Machine-learning estimates, not calculations

| Compound | Case | Functional | Binding energy (positive if they attract) (P_O(-1) + Co_i(-1) → P_O–Co_i(-2)) [eV] |
|---|---|---|---|
| monoclinic hafnium(IV) oxide | complex formed by a P atom occupying an O lattice site and an interstitial Co atom | surrogate HSE06 hybrid DFT | 0.52 |